Estimates, from a fitted model

Columns: ML-estimated workfunction [electron volts]; ML-estimated characteristic Debye temperature [K]; ML-estimated volume per atom [Å³]; ML-estimated formation enthalpy [eV per atom]
TbGaS3, 4.95, 292, 22, -1.65
TlBi0.5Sb0.5Te2, 4.75, 158, 33, -0.24
cubic Sr6IrNaCs2N6 (space group Fm-3m, no. 225), 2.11, 220, 23, -0.59
SnSiO, 4.27, 298, 18.8, -0.99
ErS2, 4.61, 305, 19.4, -1.93
Ru2CsSb2, 1.80, 184, 27, -0.30
La0.36Ca0.64B6, 2.66, 903, 9.9, -0.45
SnH6CNF3, 4.92, 251, 10.1, -0.97
PtSe, 5.40, 192, 21, -0.32
Ga8Ti5O22, 4.96, 580, 10.9, -2.67
cubic La0.94Sr0.06Al6 (space group Pm-3m, no. 221), 3.79, 414, 20, -0.28
La0.76Sr0.24B6, 2.53, 768, 10.3, -0.50
Rb0.99Ba0.01, 2.11, 55.6, 90, -0.01
indium telluride chloride, 5.05, 149, 32, -0.80
AuEu, 2.98, 149, 27, -0.84
Ga1.5Sb0.5Te0.15, 4.44, 212, 24, -0.13
MgPCo, 3.95, 506, 13.6, -0.65
CoCu, 4.73, 386, 11.5, 0.07
Sc12AlS11, 3.32, 466, 17.8, -2.03
NiSbO2, 4.95, 338, 13.4, -1.23
GeAs2Se4, 5.33, 213, 24, -0.20
Y6Ce, 3.11, 210, 33, -0.06
Sm0.4TlSb0.6Se2, 4.72, 168, 29, -0.77
ScO0.58Se1.42, 4.50, 291, 19.0, -2.11
BaFe1.32Co0.68P2, 3.03, 395, 18.5, -0.84
VSbClF3, 5.41, 233, 17.6, -2.19
In3Ge, 4.06, 136, 25, -0.03
Pr0.97Ce0.03B5.87, 2.84, 681, 10.1, -0.50
YGeTe, 4.71, 267, 25, -1.13
Li2MnCrTe4Se, 4.47, 184, 24, -0.63
In2Te4As, 4.81, 157, 33, -0.26
Cs2SeI6, 5.05, 103, 43, -0.77